Estimates for ideal, clean interfaces

According to ML-predicted r²SCAN+rVV10, R$\bar{3}$c AlF$_3$ (10$\bar{1}$4)/C2/m In$_2$Ge$_2$O$_7$ (010) has an interface separation energy of 1.29 J/m².
At the ML-predicted r²SCAN+rVV10 level, F$\bar{4}$3m LiZnP (110)/P6$_3$/mmc YSF (10$\bar{1}$0) shows an interface separation energy of 0.77 J/m².
At the ML-predicted r²SCAN+rVV10 level, Im-3m Na(111) on F-43m GaAs(110) (remark: this method failed a lab check: work of separation) shows an interface separation energy of 0.98 J/m².
At the ML-predicted r²SCAN+rVV10 level, I4/mmm OsAl2(101) on I-42d SiO2(100) shows an interface separation energy of 2.23 J/m².
According to ML-predicted r²SCAN+rVV10, P$\bar{4}$2$_1$c Pd$_4$S (110)/P4$_2$/mnm MoO$_2$ (100) has an interface separation energy of 1.41 J/m².
At the ML-predicted r²SCAN+rVV10 level, P-6m2 TaN(10-11) on R-3m KHoS2(10-14) (remark: this method failed a lab check: work of separation) shows an interface separation energy of 2.07 J/m².
According to ML-predicted r²SCAN+rVV10, Al (111) in contact with NbC (001) (rock salt type) (remark: this method has passed no lab check, and failed one on pairs that react) has a work of interfacial separation per unit area of 1.75 J/m².
At the ML-predicted r²SCAN+rVV10 level, Im$\bar{3}$m W (110)/Fm$\bar{3}$m LaP (100) (remark: this method failed a lab check: work of separation) shows an interface separation energy of 2.62 J/m².
At the ML-predicted r²SCAN+rVV10 level, Fm$\bar{3}$m Cu (111)/Fd$\bar{3}$m ZrMo$_2$ (111) shows an interface separation energy of 3.94 J/m².
At the ML-predicted r²SCAN+rVV10 level, P4/mbm Ta$_3$B$_2$ (100)/I4$_1$/amd YSi$_2$ (101) shows an interface separation energy of 4.01 J/m².
At the ML-predicted r²SCAN+rVV10 level, P21/m Pt6Si5(001) on P63/mmc Nb4AlC3(0001) shows an interface separation energy of 4.44 J/m².
According to ML-predicted r²SCAN+rVV10, P63/mmc NiSb(10-10) on P-3m1 SiTe2(0001) has an interface separation energy of 0.45 J/m².
At the ML-predicted r²SCAN+rVV10 level, Fm$\bar{3}$m La (100)/Cmc2$_1$ K$_2$Se$_3$ (010) (remark: this method failed a lab check: work of separation) shows an interface separation energy of 2.96 J/m².
According to ML-predicted r²SCAN+rVV10, C2/m CoGe(110) on Fddd TiGe2(111) has an interface separation energy of 2.91 J/m².
At the ML-predicted r²SCAN+rVV10 level, Pnma YScO$_3$ (100)/P2/c GdTaO$_4$ (001) shows an interface separation energy of 1.97 J/m².
According to ML-predicted r²SCAN+rVV10, Im$\bar{3}$m Cs (100)/P6/mmm TiB$_2$ (10$\bar{1}$1) has an interface separation energy of 0.78 J/m².